Output of a DFT surrogate (not first-principles results):

KNb0.75Sb0.25O3/LaScO3 on SrZr0.5Ti0.5O3(001) by an ML model of a dielectric-dependent hybrid with spin–orbit coupling (remark: this method failed a lab check) -> conduction band offset E_c(LaScO3) − E_c(KNb0.75Sb0.25O3) 3.19 eV
HgBe2Te3 (#9), (101) face by ML-r2SCAN+rVV10 -> surface formation energy 0.44 J/m²